Surrogate-model predictions

When the complex formed by fluorine at the arsenic position and the sodium interstitial (F(As)–Naᵢ) in CuAu-I ordered In₀.₅Ga₀.₅As in P4̄m2, #115 (chemically ordered alloy) is calculated with surrogate HSE06, the binding energy for neutral pair from neutral constituents (energy released on pairing) is 0.49 eV.

We ran ML-estimated HSE06 on As on Al's site next to C on Al's site in α-Al2O3 in R-3c and found that its binding energy for As(Al)²⁺ + C(Al)⁺ → (As(Al)-C(Al))³⁺ (energy released on pairing) is 0.34 eV.

When carbon interstitial migration in monoclinic HfO₂ (charge state 0) is calculated with ML-r2SCAN, the migration barrier is 2.06 eV.

We ran estimated HSE06 on the complex formed by iron at the gallium position and sulfur at the arsenic position (Fe(Ga)–S(As)) in zinc-blende AsGa and found that its binding energy for E_F at midgap (energy released on pairing) is 0.68 eV.

We ran ML-HSE06 on the complex formed by phosphorus at the nitrogen position and titanium at the gallium position (P(N)–Ti(Ga)) in α-GaN (remark: shallow levels aren't counted) and found that its (0/+) thermodynamic transition level above the valence band edge is 2.75 eV.

When the complex formed by bismuth at a substitutional site and tin at a substitutional site (Bi(C)–Sn(C)) in cubic diamond (C) is calculated with ML-HSE06 (remark: shallow levels aren't counted), the (+/2+) thermodynamic transition level below the conduction band edge is 4.88 eV.

When the complex formed by lutetium at the calcium position and phosphorus at the fluorine position (Lu(Ca)–P(F)) in fluorite CaF₂ is calculated with ML-predicted HSE06, the binding energy for E_F at the CBM (energy released on pairing) is 0.72 eV.

When the complex formed by gallium at the silicon position and oxygen at the nitrogen position (Ga(Si)–O(N)) in β-N₄Si₃ is calculated with estimated HSE06 (remark: shallow levels aren't counted), the (2-/0) thermodynamic transition level below the conduction band edge is 1.12 eV.

We ran ML-estimated HSE06 on the complex formed by the iron interstitial and the iron interstitial (Feᵢ–Feᵢ) in 4H-CSi and found that its binding energy for Feᵢ⁰ + Feᵢ⁰ → (Feᵢ-Feᵢ)⁰ (energy released on pairing) is 0.56 eV.

When the complex formed by aluminum at the zirconium position and rhenium at the zirconium position (Al(Zr)–Re(Zr)) in monoclinic ordered Hf₀.₅Zr₀.₅O₂ in Pc, #7 (chemically ordered alloy) is calculated with estimated HSE06 (remark: shallow levels aren't counted), the (3-/2-) thermodynamic transition level above the valence band edge is 4.96 eV.

We ran ML-estimated HSE06 on C on Te's site next to interstitial N in ZnTe in F-43m and found that its binding energy for neutral pair from neutral constituents (energy released on pairing) is 1.69 eV.

We ran surrogate HSE06 on Fe on Al's site next to Mn on Al's site in wurtzite AlN in P63mc and found that its binding energy for neutral pair from neutral constituents (energy released on pairing) is 0.23 eV.

When the complex formed by carbon at the oxygen position and the fluorine interstitial (C(O)–Fᵢ) in beta-Ga₂O₃ in C2/m, #12 is calculated with ML-predicted HSE06 (remark: shallow levels aren't counted), the (3+/4+) thermodynamic transition level above the valence band edge is 1.01 eV.

When the complex formed by nitrogen at a substitutional site and the nickel interstitial (N(Ge)–Niᵢ) in alpha-Ge is calculated with estimated HSE06, the binding energy for N(Ge)⁻ + Niᵢ⁰ → (N(Ge)-Niᵢ)⁻ (energy released on pairing) is 0.79 eV.

When Fe migration by the interstitial mechanism in Sc2O3 in Ia-3 (bixbyite, charge +2) is calculated with estimated r2SCAN, the migration barrier is 1.35 eV.

When the complex formed by lithium at the aluminum position and tantalum at the aluminum position (Li(Al)–Ta(Al)) in zinc-blende AlAs is calculated with ML-HSE06 (remark: shallow levels aren't counted), the acceptor ionization energy (-/0) is 1.53 eV.